Neural-network predictions for real and hypothetical materials

CaHgO2 (Cm), (001) surface
functional: ML-DFT (r2SCAN)
ionization energy: 5.2 eV

Pr3Tm2Ru2 (C2/c, #15), (10-1) surface plane
functional: ML-DFT (r2SCAN)
work function: 2.7 eV

Cs2LiPSe4 (Fddd)
functional: ML-r2SCAN+rVV10
remark: without LO-TO splitting
top optical phonon: 473 cm-1

Mg2BeO3 (Cmc21, #36), temperature: 300
functional: ML-DFT (r2SCAN)
mean lattice thermal conductivity with one isotope of each element at 300 K by the Boltzmann equation in r2SCAN: 28 W/(m K)